Surrogate-model predictions

| Crystal | System | Theory | Remark | Result |
|---|---|---|---|---|
| monoclinic HfO2 | Ti on Hf's site next to interstitial Cu | ML-estimated HSE06 | shallow levels aren't counted | ε(+3/+2) above the valence band maximum 0.71 eV |
| β-Si3N4 | Mn_Si-N_i complex | ML-HSE06 | - | pair binding energy for a Fermi level at the conduction band's bottom -1.64 eV |